Surrogate-model predictions

hafnon, HfSiO4, nearest-neighbour configuration of Na occupying one Hf site and one F atom in place of a host O atom by ML-predicted HSE06 => binding energy (positive if they attract) (F_O(+1) + Na_Hf(-3) → F_O–Na_Hf(-2)) 1.79 eV
HfZrO4 in Pc, Te on O's site next to Zn on Zr's site, an ordered alloy by ML-estimated HSE06 => binding energy of the neutral pair 4.06 eV
wurtzite AlN in P63mc, C on N's site next to interstitial N by ML-estimated HSE06 => binding energy (positive if they attract) (Fermi level at mid-gap) 1.55 eV
β-Si3N4, Br on N's site next to a vacancy of Si by ML-predicted HSE06 => binding energy (positive if they attract) (Br_N(+2) + v_Si(-4) → Br_N–v_Si(-2)) 6.07 eV
InGaZnO4 in P2/m, Mg on Ga's site next to interstitial Co, an ordered alloy by ML-predicted HSE06 => energy gain upon Mg_Ga(0) + Co_i(+2) → Mg_Ga–Co_i(+2) 1.22 eV
ferroelectric orthorhombic HfO2, P_Hf-Ta_Hf complex by ML-HSE06 => binding energy (positive if they attract) (P_Hf(-1) + Ta_Hf(+1) → P_Hf–Ta_Hf(0)) 0.48 eV
zinc-blende ZnTe, Sc_Zn-Se_Te pair by ML-HSE06 => binding energy (positive if they attract) (between neutral defects) 0.28 eV
diamond, Ag substituting for C in the first coordination shell of substitutional In on the C site by ML-estimated HSE06 => neutral complex dissociation energy 5.51 eV
monoclinic ZrO2, nearest-neighbor pair of Y on the Zr site and Mg replacing a Zr atom by estimated HSE06 => pair binding energy for a Fermi level at mid-gap -0.25 eV
zinc-blende ZnS in F-43m, complex of gallium in place of one zinc atom and selenium at a sulfur site by surrogate HSE06 => binding energy (positive if they attract) (Fermi level at the conduction band's bottom) 0.29 eV
bulk 2H-WS2, single Nb atom replacing W paired with a single K interstitial at nearest-neighbour distance by estimated HSE06 => pair binding energy (Nb_W(-1) + K_i(+1) → Nb_W–K_i(0)) 0.46 eV
diamond cubic Si in Fd-3m, As_Si-B_Si complex by surrogate HSE06 => binding energy (positive if they attract) (Fermi level at mid-gap) 0.37 eV
zinc-blende ZnSe in F-43m, In on Zn's site next to interstitial O by ML-estimated HSE06 => binding energy (positive if they attract) (In_Zn(+1) + O_i(0) → In_Zn–O_i(+1)) 0.07 eV
3C-SiC, Cl on C's site next to interstitial Si by ML-HSE06 => binding energy (positive if they attract) (Cl_C(+1) + Si_i(0) + e⁻ → Cl_C–Si_i(0)) 1.65 eV
2H-MoS2, oxygen interstitial beside substitutional rhenium on the molybdenum sublattice by surrogate HSE06 => energy released by the reaction Re_Mo(+1) + O_i(0) → Re_Mo–O_i(+1) 0.06 eV
β-Ga2O3, I_O-Fe_i pair by surrogate HSE06 => neutral-state association energy 0.12 eV